Be3ScN3 (0001) [R-3] | ML-r²SCAN | surface energy 1.20 J/m²
ZrCrB2 (021) [Pmc2_1] | ML-r²SCAN | surface energy 2.87 J/m²
Sc15VReZr8Rh7 (0001) [R3m] | ML-GGA-PBEsol | surface energy 1.58 J/m²
ZnGeAs2 [I-42d], (101) surface | ML-r²SCAN | surface energy 0.76 J/m²
Y8GeN5C3 [P63/mmc], (10-13) surface | ML-r²SCAN | surface energy 1.52 J/m²
CuTcO4 (131) [Cmcm] | ML-r²SCAN+U+rVV10 | surface energy 0.48 J/m²
Mg2Ni2Al2O9 (10-10) [P-3c1] | ML-r²SCAN | surface energy 1.88 J/m²
Ta3AuTe3 (12-31) [P6_3/m] | ML-GGA-PBEsol | surface energy 0.66 J/m²
Ba2Pd6Bi (001) [C2/m] | ML-r²SCAN | surface energy 0.77 J/m²
LiSrAgSiO4 (211) [I-4] | ML-r²SCAN | surface energy 0.91 J/m²
AlCu2Pt4Au4 (0001) [P-3] | ML-r²SCAN | surface energy 0.95 J/m²
Sc9Pt10 (310) [I4/m] | ML-r²SCAN | surface energy 1.40 J/m²
DyAgSn (0001) [P6_3mc] | ML-RPBE | surface energy 1.10 J/m²
MoPd3Ni4 [Pnma], (101) surface | ML-GGA-PBEsol | surface energy 2.22 J/m²
Sc4Pd2Pt [R-3m], (01-18) surface | ML-r²SCAN | surface energy 1.25 J/m²
LaI3 (001) [P2_1/m] | ML-r²SCAN+rVV10 | surface energy 0.12 J/m²